Machine-learning estimates, not calculations

With ML-estimated r2SCAN+rVV10, we obtain for NiS(11-20) [R3m] deposited on ZnSnF6(01-12) [R-3] (remark: this method failed a lab check: work of separation) a work of separation of 0.49 J/m².
Calculations on La2O2Se(0001) [P-3m1] deposited on C(110) [Fd-3m] with ML-estimated r2SCAN+rVV10 yield a work of separation of 1.61 J/m².
Calculations on CrB(111) [Cmcm] deposited on Ti(0001) [P63/mmc] with ML-estimated r2SCAN+rVV10 yield a work of separation of 5.42 J/m².
With ML-estimated r2SCAN+rVV10, we obtain for I4/mcm Mo5Si3(101) on Cmc21 Si2N2O(110) (remark: this method failed a lab check: work of separation) a work of separation of 2.67 J/m².
Calculations on ZrPtGe(001) [Pnma] deposited on Mo3Ga(111) [Pm-3n] with ML-estimated r2SCAN+rVV10 yield a work of separation of 4.35 J/m².
With ML-estimated r2SCAN+rVV10, we obtain for HfMo2(111) [Fd-3m] deposited on Li2AgSb(110) [F-43m] (remark: this method failed a lab check: work of separation) a work of separation of 2.55 J/m².
With ML-estimated r2SCAN+rVV10, we obtain for YB12(110) [Fm-3m] deposited on CaPtO3(110) [Cmcm] (remark: this method failed a lab check: work of separation) a work of separation of 4.95 J/m².
With ML-estimated r2SCAN+rVV10, we obtain for Ir(111) on ScN(001) (rock salt structure) (remark: this method failed its lab check) a work of separation of 2.17 J/m².
With ML-estimated r2SCAN+rVV10, we obtain for NbPd3(001) [I4/mmm] deposited on LaAlO3(01-12) [R-3c] (remark: this method failed a lab check: work of separation) a work of separation of 2.23 J/m².
With ML-estimated r2SCAN+rVV10, we obtain for MoTe2(001) [P21/m] deposited on HfN(100) [Fm-3m] a work of separation of 1.48 J/m².
With ML-estimated r2SCAN+rVV10, we obtain for ZrTe5(010) [Cmcm] deposited on CaMg2Sb2(0001) [P-3m1] (remark: this method failed a lab check: work of separation) a work of separation of 0.35 J/m².
Calculations on Nb3Ge(110) [Pm-3n] deposited on W(110) [Im-3m] with ML-estimated r2SCAN+rVV10 yield a work of separation of 4.85 J/m².